Machine-learning estimates, not calculations

When MgAg(100) (Pm-3m) on a HfTe2(0001) (P-3m1) substrate is calculated with ML-r²SCAN+rVV10, the ideal work of separation is 0.84 J/m^2. We ran ML-r²SCAN+rVV10 on LaSe(100) (Fm-3m) on a Th(111) (Fm-3m) substrate and found that its ideal work of separation is 1.32 J/m^2. We ran ML-r²SCAN+rVV10 on LaZn5(11-21) (P6/mmm) on a NiTiO3(10-11) (R-3) substrate (remark: this method failed a lab check: work of separation) and found that its ideal work of separation is 1.49 J/m^2. When Bi2MgO6(101) (P42/mnm) on an InBO3(10-11) (R-3c) substrate is calculated with ML-r²SCAN+rVV10, the ideal work of separation is 1.56 J/m^2. When R-3c Ga2O3(01-12) on I4mm Pb2ZrTiO6(110) [perovskite (100)] is calculated with ML-r²SCAN+rVV10, the ideal work of separation is 1.29 J/m^2. We ran ML-r²SCAN+rVV10 on P4/mbm Nb3B2(110) on P-6m2 MoP(0001) and found that its ideal work of separation is 5.63 J/m^2. When the Hf-terminated HfB2(0001)/Tl(0001) interface is calculated with ML-r²SCAN+rVV10 (remark: this method has passed no lab check, and failed one on pairs that react), the ideal work of separation is 2.36 J/m^2. We ran ML-r²SCAN+rVV10 on P4/mmm MnGa(001) on Pm-3m NiAl(110) and found that its ideal work of separation is 3.41 J/m^2.